## amorphous As$_{0.24}$Sb$_{0.11}$Te$_{0.65}$
ML-r2SCAN+D3 results
remark: a learned potential made the glass
formation energy: 0.09 eV atom⁻¹

## amorphous TiSiSrO$_{x}$N$_{y}$ (Ti:Si:Sr = 48:37:15, O:N = 60:40)
ML-DFT (r2SCAN) results
remark: a learned potential made the glass
formation energy: -2.27 eV atom⁻¹

## amorphous Ti$_{0.68}$Si$_{0.32}$O$_{2}$
ML-DFT (r2SCAN) results
remark: a learned potential made the glass
formation energy: -2.91 eV atom⁻¹

## amorphous Ge78Y22 oxide
ML-DFT (r2SCAN) results
remark: a learned potential made the glass
formation energy: -2.41 eV atom⁻¹